Compound; Functional; Remark; Work of interfacial separation [J m-2]
Pm-3m CoAl(110) on R-3m KPrTe2(10-14); ML-r2SCAN+rVV10; this method failed a lab check; 1.14
Cmce Ga(111) on Ia-3 Dy2O3(110); ML-r2SCAN+rVV10; this method failed a lab check; 1.30
P213 CoSi(100) on I-42d CuAlTe2(001); ML-r2SCAN+rVV10; this method failed a lab check; 1.30
cubic SrMg(110)/cubic ZrO2(111); ML-r2SCAN+rVV10; this method failed a lab check; 1.02
F-43m SiGe(110) on P63/mmc Ru(10-10), fit 3; ML-r2SCAN+rVV10; this method failed a lab check; 4.14
zircon-type ZrSiO4(100)/orthorhombic Ca3SiO(110), fit 2; ML-r2SCAN+rVV10; this method failed a lab check; 1.26
trigonal V6C5(0001)/CoCu2(10-10) [P6/mmm], fit 4; ML-r2SCAN+rVV10; this method failed a lab check; 4.56
monoclinic Ag2ZnSiO4(010)/body-centered tetragonal In(101); ML-r2SCAN+rVV10; this method failed a lab check; 1.30
hexagonal Ta2GaC(0001)/wurtzite-derived Zn2PN3(100); ML-r2SCAN+rVV10; this method failed a lab check; 2.69
cubic RbBr(100)/β-TeO3(11-20); ML-r2SCAN+rVV10; this method failed a lab check; 0.57
bcc Mo(100)/tetragonal Bi2O2Te(103); ML-r2SCAN+rVV10; this method failed a lab check; 2.76
Cu3Au-type PaIr3(100)/cubic PbSe(100); ML-r2SCAN+rVV10; this method failed a lab check; 2.45
orthorhombic Mo2C(101)/rhombohedral NaBiO3(0001); ML-r2SCAN+rVV10; this method failed a lab check; 5.22
antiperovskite Ti3InN(111)/B2 HoRh(111), fit 4; ML-r2SCAN+rVV10; this method failed a lab check; 3.77
tetragonal WSi2(110)/cubic GaAs(110); ML-r2SCAN+rVV10; this method failed a lab check; 1.61
bcc Mo(100)/tetragonal FeF2(001); ML-r2SCAN+rVV10; this method failed a lab check; 2.23